Estimates from a network trained on simulations for known or invented materials (not first-principles results)

formula, space group, method, electronic contribution to the dielectric constant
Y2Sc2AlCr7O24, P-1, ML-hybrid DFT (HSE06), 4.48
monoclinic Cu2F8Pd, "P2_1/c, no. 14", ML-r2SCAN and HSE06, 3.08